Estimates, from a fitted model

For each compound: ML-estimated elastic constant C44 [gigapascals]; ML-estimated energy of formation [eV/atom]; ML-estimated shear modulus [gigapascals]; ML-estimated Debye temperature Θ_D [kelvin]
Si3Ru: 107 -0.28 98 553
Sc0.9Mg0.1: 35.4 -0.13 31.0 346
Zr0.85Lu0.15C0.94: 150 -1.0 158 640
tetragonal Yb0.01Lu0.99VS4 (space group I4_1/amd): 23.1 -1.4 22.6 255
CdCl: 10.3 -1.0 9.8 160
BaRuSe3: 16.7 -1.1 20.7 198
BaAl4NiGe2: 48.2 -0.48 44.4 374
LuPb1.9Pd0.1: 26.0 -0.46 22.0 148